Estimates for ideal, clean interfaces

## SrNb4O6(001) (P4/mmm)/KH(100) (Fm-3m)
ML-predicted r2SCAN+rVV10 results
remark: this method failed a lab check: work of separation
work per unit area to separate the interface into two free surfaces: 1.6 J m⁻²

## IrO2(110) (P4_2/mnm)/HfRu(100) (Pm-3m)
ML-predicted r2SCAN+rVV10 results
work per unit area to separate the interface into two free surfaces: 6.3 J m⁻²

## Ir3Ge7(110) (Im-3m)/RuAl(110) (Pm-3m)
ML-predicted r2SCAN+rVV10 results
work per unit area to separate the interface into two free surfaces: 3.7 J m⁻²

## Pm-3m Sc3InN(110) on P4/mmm MnIr(110)
ML-predicted r2SCAN+rVV10 results
work per unit area to separate the interface into two free surfaces: 3 J m⁻²

## Mg3Nb6O11(01-12) (P-3m1)/Zn2SnO4(001) (Imma) [spinel (100)]
ML-predicted r2SCAN+rVV10 results
work per unit area to separate the interface into two free surfaces: 2.1 J m⁻²

## Fd-3m TiW(111) [bcc (111)] on Fm-3m Ir(111)
ML-predicted r2SCAN+rVV10 results
work per unit area to separate the interface into two free surfaces: 5.5 J m⁻²

## Ti2C(110) (Fd-3m)/FeGa3(101) (P4_2/mnm)
ML-predicted r2SCAN+rVV10 results
remark: this method failed a lab check: work of separation
work per unit area to separate the interface into two free surfaces: 4.4 J m⁻²

## Fddd TiSi2(001) on I41/amd ThCl4(101)
ML-predicted r2SCAN+rVV10 results
remark: this method failed a lab check: work of separation
work per unit area to separate the interface into two free surfaces: 0.6 J m⁻²

## Ir(111) (Fm-3m)/YPt2(110) (Fd-3m)
ML-predicted r2SCAN+rVV10 results
work per unit area to separate the interface into two free surfaces: 3.9 J m⁻²

## CaO2(001) (I4/mmm)/CaBr2(110) (Pnnm)
ML-predicted r2SCAN+rVV10 results
work per unit area to separate the interface into two free surfaces: 0.2 J m⁻²

## IrGe(011) (Pnma)/Ag2F(10-10) (P-3m1)
ML-predicted r2SCAN+rVV10 results
work per unit area to separate the interface into two free surfaces: 2.1 J m⁻²

## Pnma PtGe(001) on I-42d CuInS2(110)
ML-predicted r2SCAN+rVV10 results
remark: this method failed a lab check: work of separation
work per unit area to separate the interface into two free surfaces: 1.5 J m⁻²